Estimates for ideal, clean interfaces

Pnma PtSi(011) on Fm-3m SrSe(100) / ML-predicted r2SCAN+rVV10 (remark: this method failed a lab check: work of separation) / work of separation: 0.8 J/m²
Cu₃Ge (100) (Pmmn)/PtTe (0001) (R3̄m) stack / ML-predicted r2SCAN+rVV10 / work of separation: 1.1 J/m²
PtSi (101) (Pnma)/RbTmS₂ (101̄4) (R3̄m) stack / ML-predicted r2SCAN+rVV10 (remark: this method failed a lab check: work of separation) / work of separation: 1.1 J/m²
P63/mmc Ti2GaN(0001) on P63/mmc Dy(0001) / ML-predicted r2SCAN+rVV10 / work of separation: 3.1 J/m²